Estimates, from a fitted model

For each compound: ML-estimated volume per atom [Å³]; ML-estimated total thermal conductivity [W/m·K]; ML-estimated tensile modulus [GPa]; ML-estimated indentation hardness [GPa]
KAs2Mo3O14 = 14.2 2.3 72 4.63
K3EuSi2O7 = 15.5 2.8 89 5.8
K2GaPt3Se6 = 25 1.2 31.9 1.72
BaSnGe4O11 = 14.7 2.8 111 6.2
ZnMoH14O11 = 9.4 1.4 29.4 1.04
Rb6Nb4S25 = 26 1.0 26.8 1.40
Zn4Cu5W3O18 = 11.2 2.5 137 6.6
ZnAl2H6O7 = 8.0 2.8 112 3.84
GdTi3Si3Ni3 = 14.8 6.4 215 9.2
TlBiF6 = 13.5 0.8 61 1.54
K3BF6 = 15.5 1.3 31.3 1.38
Nb13S24 = 19.4 11 81 3.84
SnCl4 = 32 1.3 11.8 0.56
Rb3La4In3Se12 = 32 0.72 36.8 1.77
Cs2NiO2 [I4/mmm, tetragonal] = 27 1.4 25.6 1.90
YMo6Se8 = 20 1.5 95 3.91